## tetragonal In4Ir in I4/mmm
ML-DFT (r2SCAN) results
interband contribution to ε2 at 3 eV: 13.2